ZrTiSn2O6 in R-3 was studied in ML-r2SCAN, where its predicted bandgap equals 1.81 eV.
Within ML-r²SCAN and r²SCAN+rVV10, Ac2AsH2I in P-3m1 is found to have a high-frequency dielectric constant of 7.36.